Estimates for ideal, clean interfaces

Within ML-predicted r2SCAN+rVV10, tetragonal W5Si3(101) grown on hexagonal Nb2GaC(0001) is found to have a work of separation of 4.95 J/m2.